Estimated by a model fitted to DFT

[ML-r²SCAN+rVV10] Fd-3m YRh2(110) on P4/mmm CoPt(100): separation work = 4.53 J m-2
[ML-r²SCAN+rVV10] I-42d CdGeAs2(100) on R-3 CaSnO3(01-12): separation work = 1.24 J m-2
[ML-r²SCAN+rVV10] P-3m1 MgBr2(0001) on R3m Ga3PO7(11-20): separation work = 0.26 J m-2
[ML-r²SCAN+rVV10] film of Ag3PO4(110) on KCl(110): separation work = 0.71 J m-2